ML-r2SCAN gives the (110) surface of Y8Zr20In9Ga3 in Cmm2 an Ead of H using r²SCAN of -1.21 eV.
ML-r2SCAN gives ScPd on GaSb(110) a specific interface energy γi of 0.13 J/m².
ML-r2SCAN gives NbRh3Ti4 in P4/mmm, tetragonal a plasma frequency ωp of 4.00 eV.
ML-r2SCAN gives the dilute limit of Si doping in Cu a dissolution energy from the elemental solute of -0.22 eV.
ML-r2SCAN with HSE06 band edges predicts that the Nb3Ir/Si(111) metal-semiconductor junction (remark: this method failed a lab check) has a Schottky barrier to the conduction band of 0.43 eV.
ML-r2SCAN+rVV10 with HSE06 band edges gives the rhombohedral NaRhO2(0001)/tetragonal Bi2O2Se(103) interface a barrier height for holes going from NaRhO2 to Bi2O2Se of 0.41 eV.
ML-r2SCAN+rVV10 gives Ga2Te4Zn in R-3m, rhombohedral (remark: without LO-TO splitting) a top zone-centre optical mode of 239 cm⁻¹.
ML-r2SCAN with hybrid band edges gives amorphous Pr0.7B0.3O1.5 on top of GaN (remark: a learned potential made the glass; this method failed a lab check; 4f levels left out) a conduction-edge offset (Pr0.7B0.3O1.5 relative to GaN) of 2.03 eV.
ML-r2SCAN predicts that Ga2Ni9Rh in P4/mmm, tetragonal has a plasma frequency ωp of 4.14 eV.
ML-r2SCAN gives the (001) facet of MgP2 in C2/c, monoclinic an ionization potential of 4.41 eV.
ML-HSE06 gives Bi on Ga's site in Ga7AlAs8 in F-43m (remark: further charges may be stable) a charge-state transition level (+1/0) referenced to the VBM of 0.82 eV.
ML-r2SCAN and HSE06 predicts that wurtz-stannite Cu2FeS4Si has an optical permittivity ε_opt of 6.49.